Estimates, from a fitted model

ML-estimated static dielectric constant ε(0):
O8PtSn3, 12.5
Na2H2PtC4P4O, 7.2
Ba5Nb2O15Sb2, 24.0
TeCl (space group P21/c), 11.9
Ca3B0.99Y0.01O3As (space group P63/mmc), 11.3
Nb4O15Ta2, 34.6
Ba2O6SnZr (space group No. 225), 23.8
DyLiS2, 15.5
B3LaO10Sr4, 11.2
Hg0.86Cd0.14Se (space group No. 216), 22.5
Sr2NiH2Br2O3, 8.6
AlNaO8Se3, 9.4
Pb0.26Cd0.74F2, 11.9
CMg2Si2, 17.8
GeKLaO4, 13.3
OSeSrZn, 10.4
PbSn0.63Ti0.37O3, 597
Be0.2Mg0.8O, 9.8
Zr0.9Nb0.1S2, 36.4
ZrMn3Sn2O9, 17.9
CaGaNdO4 (space group No. 19), 16.6
SrHf0.8Ti0.2O3, 39.7
Ba2YbNb0.98Sb0.02Ce0.018O6.04, 34.1
DyF4NdS, 13.6
Ho3LuO6, 12.1
BiLaO3, 36.0
B3Ca4LuO10, 10.2
AgCP, 7.2
Ba0.95Ca0.05ZrO3, 52
Mg2S6TeZn, 10.9
Sr0.96Ba0.04Se, 9.5
Sr3MgTiO6, 15.3